{"formula": "NbScZn₁₇", "sg": "#160", "xc": "ML-r2SCAN meta-GGA", "direction-averaged coefficient of linear thermal expansion (CLTE) at 300 K [ppm/K]": 17.4}
{"formula": "MnO₆Sr₄", "sg": "#167", "xc": "ML-r2SCAN meta-GGA", "direction-averaged coefficient of linear thermal expansion (CLTE) at 300 K [ppm/K]": 11.6}
{"formula": "CdZn15O16", "sg": "Cmmm", "xc": "ML-r2SCAN, quasi-harmonic to first order", "mean linear thermal expansion coefficient at 300 K from r2SCAN [ppm/K]": 11.0}
{"formula": "Fe₆NiO₂₄RhSr₈", "sg": "#221", "xc": "ML-r2SCAN, quasi-harmonic to first order", "mean linear thermal expansion coefficient at 300 K from r2SCAN [ppm/K]": 13.8}